Within ML-r2SCAN, Y8ZnCo3NiOs3 in P4/mmm is found to have an intrinsic resistivity at 300 K of 20.8 μΩ cm. Within ML-r2SCAN+rVV10 with HSE06 band edges, an orthorhombic AlGaN2 (100) [wurtzite (11-20)]/orthorhombic GdGaO3 (110) heterostructure (remark: 4f levels left out) is found to have a valence band offset of AlGaN2 with respect to GdGaO3 of 1.59 eV. Sr3YCu2O9 in P-3m1 was studied in ML-r2SCAN+U, where its ħω_p equals 1.91 eV. Within ML-r2SCAN+rVV10, orthorhombic Cu3Ge (001) grown on tetragonal Ni2B (110) (remark: this method failed a lab check) is found to have a W_sep of 3.63 J m-2.